Estimated by a model fitted to DFT

With surrogate r²SCAN, we obtain for Ag_i migration in diamond-cubic C (space group Fd-3m, No. 227) (charge state 0) a migration barrier of 1.92 eV. Calculations on the chlorine–iron complex (Cl_Si–Fe_i) in 4H-SiC with ML-estimated HSE yield a pairing energy (energy released on pairing) for EF = Ev + Eg/2 of 0.84 eV. With surrogate HSE, we obtain for the fluorine–nitrogen complex (F_O–N_i) in monoclinic ZrO2 (remark: shallow levels aren't counted) an ε(4+/3+) − Ev of 0.89 eV. Calculations on Cl on S's site next to interstitial Ni in 2H-MoS2 (space group P63/mmc) with ML-HSE yield a pairing energy (energy released on pairing) for Cl_S^{+} + Ni_i^{+} ⇌ (Cl_S-Ni_i)^{2+} of -0.51 eV.